At the ML-DFT (r2SCAN) level, Ag₂S₄SnTi (#31) shows a vibrational Helmholtz energy A_vib at 200 K of -0.4 meV per atom.

At the ML-DFT (r2SCAN) level, Al3Ni7Mo7Pd19 (P1) shows a T_CW of 50 K.

At the ML-DFT (r2SCAN) level, ordered ScGa₀.₅Al₀.₅ (#11) shows a percentage of solar radiation absorbed by an opaque slab of 47.0 %.

At the ML-r²SCAN+rVV10 level, a-Nb₁₅.₅La₁₃.₂Hf₄.₃O₆₇.₁ (remark: a learned potential made the glass) shows a mean cationic coordination number ⟨CN⟩ of 6.51.

At the ML-DFT (r2SCAN) level, Cu₂Sc₂Sn (#123) shows a reflectivity for light of wavelength 650 nm of 54.7 %.

According to ML-DFT (r2SCAN), RhScZr (#74) has a net magnetic moment μ of 0.001 μ_B/atom.

At the ML-DFT (r2SCAN) level, Al₄Rh₂Yb (#62) shows an ε_2 at 0.75 eV excluding the intraband (Drude) term of 70.

According to ML-r²SCAN+rVV10, Ga₂O₄Sn (#13) has a theoretical density of 5.35 g/cm³.